Neural-network predictions for possibly hypothetical materials.

When PbLaY₃Ge₃O₁₃ (space group Aem2) (evaluated at temperature T = 300 K) is calculated with ML-r²SCAN, the isotopically pure lattice thermal conductivity is 1.4 W/(m·K).
When Ag₉Ti₂O₈(NO₃) (space group P1) is calculated with ML-r²SCAN, the hole effective mass m_p* is 4 m₀.
We ran ML-r²SCAN on the (100) surface of Co7Ir22Zn7 (space group Pm) and found that its adsorption energy E_ads of Cl at the r2SCAN level is -1.2 eV.
We ran ML-RPBE on Y₃CoSi₄ (0001) (space group P-62c) and found that its C adsorption energy (RPBE) is 2.1 eV.
When a Va(Mo)[0] center in Mo₂InAs (space group P6₃/mmc) (Mo-rich regime) is calculated with ML-r²SCAN, the E_form is 0.2 eV.
We ran ML-r2SCAN+rVV10 on amorphous Zr-doped TiO₂ (19 cation % Zr) (remark: a learned potential made the glass) and found that its material density is 4.3 g/cc.
When P3221 SiO2(10-10) on P63/mmc K3As(0001), fit 2 is calculated with ML-r2SCAN+rVV10 with HSE06 band edges, the valence band step from K₃As to SiO₂ is -5.0 eV.
When LiInO₂ (space group R-3m) is calculated with ML-r²SCAN, the high-frequency dielectric constant ε_∞ (r2SCAN) is 3.8.
When Pt₃Sn (111) on Ta₃N₅ (011) (pseudobrookite structure) is calculated with ML-r2SCAN+rVV10 with HSE06 band edges, the φ_Bn is 0.4 eV.
We ran ML-r²SCAN on PrHg₄ (space group Imma) and found that its G is 13 GPa.
We ran ML-r2SCAN+rVV10 on YBi₃O₆ (space group I-43m) (evaluated at temperature T = 300 K) and found that its isotopically pure lattice thermal conductivity is 1.9 W/(m·K).
When PtS₂ monolayer/Sc (0001) is calculated with ML-r2SCAN+rVV10, the unrelaxed W_sep is 5.4 J m-2.
When the (001) surface of CuSe (space group Pmma) is calculated with an ML model of the study of adsorption in HSE06 (starting from r2SCAN+rVV10's structures), the oxygen adsorption energy calculated with the HSE06 hybrid functional is 2.5 eV.
We ran ML-r²SCAN on SrAg₂S₂ (10-10) (space group P-3m1) (from the bulk band edges) and found that its E_vac − E_VBM is 4.6 eV.
We ran ML-r2SCAN+rVV10 with HSE06 band edges on tetragonal Si₃Ge (112) [diamond structure (110)] on top of tetragonal MgAs₄ (100) and found that its valence band step from MgAs₄ to Si₃Ge is 0.2 eV.
We ran ML-HSE on BaPuN2 (space group P63/mmc) and found that its predicted E_gap is 0.5 eV.